Predictions of a model fitted to DFT for known or invented materials (not simulated directly)

| formula | symmetry | functional | result |
|---|---|---|---|
| W2SF8 | P1 | ML-r²SCAN+U+rVV10 and HSE06 | effective g33 along the optimum direction 151 mV m/N |
| Rb₄Sr₉Te₄Se₇ | P4/mmm, no. 123 | ML-r²SCAN + spin-orbit coupling | spin-splitting energy ΔE (VB) 0.00 meV |
| Fe₃InSn₂ | P6̄m2, no. 187 | ML-r²SCAN | Debye temperature from the mean lattice vibrational frequency 303 K |
| ordered BaHf₆.₇₅Ti₂.₂₅Zn₃ | Pm, no. 6 | ML-r²SCAN | imaginary part of the relative permittivity at 633 nm 22.4 |
| C₁₀H₁₂Sn₄ | P2₁/c, no. 14 | ML-r²SCAN+rVV10 shifted to the HSE06 gap | direct absorption onset at α = 1 μm⁻¹ 2.71 eV |
| Na(100)/TiSi₂(010) [Cmcm] junction | - | ML-r²SCAN+rVV10 | minimum interfacial distance 2.86 angstrom |
| BaSc8Co2 | C2/m | ML-r²SCAN | absorption cross section per unit volume of a small sphere in water from 700 to 1350 nm 5.81 μm²/μm³ |
| Cs2KAs | P63/mmc | ML-r²SCAN + spin-orbit coupling | spin-splitting strength α in the conduction band 0.0000 eV Å |